Ca3SrSn2 [Ibam, No. 72], at 300 kelvin | ML-DFT (r2SCAN) | frequency at 50% cumulative lattice thermal conductivity: 37.1 cm-1
InSbO4 (indium antimonate) [P2_1/c, No. 14], Cu_{In} center | ML-r2SCAN with HSE06 band edges (remark: further charges may be stable) | (0/1+) CTL below the CBM: 2.49 eV
LaO(PO3) [Pcca, No. 54] | ML-r2SCAN+rVV10 shifted to the HSE06 gap | optical birefringence (λ → ∞): 0.035
SrLaGa3O7 [Cmm2, No. 35] | ML-DFT (r2SCAN) | binding energy of the electron polaron: 119 meV